Surrogate-model predictions

Calculations on an AgScO₂ (0001)/K₂Te (111) junction with ML-predicted r2SCAN+rVV10 yield a work of separation of 1.5 J/m². Calculations on a Sr (0001)/BaF₂ (110) junction with ML-predicted r2SCAN+rVV10 (remark: this method failed a lab check: work of separation) yield a work of separation of 0.4 J/m². Calculations on a tetragonal BaTiO₃ (110)/ZnSnP₂ (101) junction with ML-predicted r2SCAN+rVV10 yield a work of separation of 0.85 J/m². Calculations on an AuSn (101̄0)/MoSe₂ (0001) junction with ML-predicted r2SCAN+rVV10 (remark: this method failed a lab check: work of separation) yield a work of separation of 0.46 J/m². With ML-predicted r2SCAN+rVV10, we obtain for a Sn (100) coating on Si-terminated CoSi (111) (remark: this method has passed no lab check, and failed one on pairs that react) a work of separation of 2.16 J/m². With ML-predicted r2SCAN+rVV10, we obtain for a VB (010)/HoRh (110) junction a work of separation of 3.93 J/m². With ML-predicted r2SCAN+rVV10, we obtain for an Os (0001) coating on rutile-structured SiO₂ (110) (remark: this method failed a lab check: a work of adhesion's change between two substrates) a work of separation of 1.05 J/m². Calculations on Fm-3m Li2Te(111) on R-3 CaMgC2O6(10-14) with ML-predicted r2SCAN+rVV10 yield a work of separation of 0.69 J/m². Calculations on a CuPd (110) coating on YB₂ (101̄1) with ML-predicted r2SCAN+rVV10 (remark: this method has passed no lab check, and failed one on pairs that react) yield a work of separation of 3.29 J/m². Calculations on a HoHg (110)/NbP (101) junction with ML-predicted r2SCAN+rVV10 yield a work of separation of 2.84 J/m². With ML-predicted r2SCAN+rVV10, we obtain for P42/mnm MoO2(001) on I4/mcm Nb5Ge3(110) a work of separation of 3.3 J/m². With ML-predicted r2SCAN+rVV10, we obtain for a SrSb₂O₆ (112̄0)/BaSiO₃ (001) junction a work of separation of 1.39 J/m². Calculations on a WTe₂ (001)/NbO (110) junction with ML-predicted r2SCAN+rVV10 yield a work of separation of 0.71 J/m². Calculations on a Ta₂N (112̄1̄)/NbAu₂ (101̄0) junction with ML-predicted r2SCAN+rVV10 yield a work of separation of 4.75 J/m². With ML-predicted r2SCAN+rVV10, we obtain for a V₃Ge (100)/Zr₂Se (010) junction a work of separation of 3.03 J/m². With ML-predicted r2SCAN+rVV10, we obtain for a CaWO₄ (101)/MgO₂H₂ (0001) junction a work of separation of 0.67 J/m².